Calculated results with some random noise added

baddeleyite-type HfO2, C incorporated on the O sublattice adjacent to W incorporated on the Hf sublattice (C_O–W_Hf)
functional: approximate HSE06
remark: the host may rearrange around C_O–W_Hf(+7); C_O–W_Hf(+7) may not be converged; C_O–W_Hf(+5) has rearranged away from the named sites; C_O–W_Hf can rearrange into a lower defect
(+7/+5) charge transition level above the VBM: 1.61 eV

gallium nitride (GaN), C incorporated on the N sublattice adjacent to a vacant Ga site (C_N–Va_Ga)
functional: approximate HSE06
remark: C_N–v_Ga(0) can rearrange into a lower defect; C_N–v_Ga can rearrange into a lower defect
(0/-3) charge transition level above the VBM: 2.34 eV

sapphire (Al2O3), Cl incorporated on the O sublattice adjacent to La incorporated on the Al sublattice (Cl_O–La_Al)
functional: approximate HSE06
complex binding energy (positive means attraction) for Cl_O^{+1} + La_Al^{0} -> (Cl_O-La_Al)^{+1}: 0.74 eV

quartz (SiO2) (P3_221), Al incorporated on the Si sublattice adjacent to a Na interstitial (Al_Si–Na_i)
functional: approximate HSE06
complex binding energy (positive means attraction) for Fermi energy at the valence band edge: 0.12 eV